## Ba3V7Cu9Te3Ru (space group P3m1)
ML-r2SCAN results
modulus of hydrostatic compression: 62 GPa

## ZrSe3(001) deposited on CuRhO2(10-14)
ML-r2SCAN+rVV10 with HSE06 band edges results
Ec(ZrSe3) - Ec(CuRhO2): -1.1 eV

## triclinic C8H15AlBr4O8P2 (space group No. 2)
ML-r2SCAN + SOC results
band gap Eg including spin-orbit coupling (r2SCAN): 4.6 eV

## cubic VCoSn (space group No. 216)
ML-r2SCAN + SOC results
spin splitting of the conduction band: 0 meV

## orthorhombic MgFe2GaC (space group No. 63)
ML-r2SCAN results
crystal density: 5.6 g/cm³

## Pd3Pb deposited on InAs(001)
ML-r2SCAN with HSE06 band edges results
remark: this method failed a lab check
EF − Ev at the interface: 0.6 eV

## Ca2CrGa (space group I4/mmm)
ML-r2SCAN results
magnetic moment per atom: 0.00 μB/atom

## monoclinic SrS4O13 (space group No. 15)
ML-r2SCAN results
Fröhlich α (electrons): 4